ML estimates for possibly hypothetical materials (not first-principles results).

With ML-r²SCAN, we obtain for hexagonal CaHoNi2P2 in P63/mmc, no. 194 (remark: 4f levels left out) an estimated band gap of 0.00 eV.
Calculations on orthorhombic AsO2 in Pna21, no. 33 with ML-r²SCAN+rVV10 yield an estimated band gap of 3.40 eV.
Calculations on rhombohedral ordered YSe0.8S0.2 in R-3m, no. 166 with ML-r²SCAN+rVV10 yield an estimated band gap of 0.00 eV.
With ML-r²SCAN, we obtain for rhombohedral Rb2Ca3Bi2O9 in R32, no. 155 an estimated band gap of 1.98 eV.
Calculations on triclinic Cs2Mn3W(PO4)6 in P1, no. 1 with ML-r²SCAN+U yield an estimated band gap of 0.58 eV.
With ML-r²SCAN+U+rVV10, we obtain for PbSmAs2 in Cmcm (remark: 4f levels left out) an estimated band gap of 0.00 eV.
With ML-r²SCAN, we obtain for tetragonal Ba9AlIr2Pd4 in P4/mmm, no. 123 an estimated band gap of 0.00 eV.
With ML-r²SCAN, we obtain for rhombohedral AgZn2Ga in R3m, no. 160 an estimated band gap of 0.00 eV.
Calculations on orthorhombic CsYMnO4 in Imma, no. 74 with ML-r²SCAN+U yield an estimated band gap of 1.44 eV.
Calculations on orthorhombic LiMgSi3Sb5 in Pna21, no. 33 with ML-r²SCAN yield an estimated band gap of 0.89 eV.
With ML-r²SCAN, we obtain for monoclinic Ca8Mg2Ga in C2/m, no. 12 an estimated band gap of 0.00 eV.
With ML-r²SCAN+rVV10, we obtain for orthorhombic ordered Zn0.5Cd0.5In3SbSe4 in C2221, no. 20 an estimated band gap of 0.82 eV.